compound; space group; method; predicted band-gap energy [eV]
Nb-W-Rh compound Nb14WRh; #65; ML-r²SCAN; 0.00